Surrogate-model predictions

- hexagonal Re(10-11) on top of cubic CuCl(110): estimated r²SCAN+rVV10 (remark: this method failed a lab check: work of separation) work of separation 1.91 J/m²